Estimates, from a fitted model

Mg2Tl2Te3 has an ML-estimated elastic stiffness constant C33 of 15.9 GPa at room temperature.
Property summary for Y₀.₂Ho₀.₈: ML-estimated elastic constant C33, 72 gigapascals.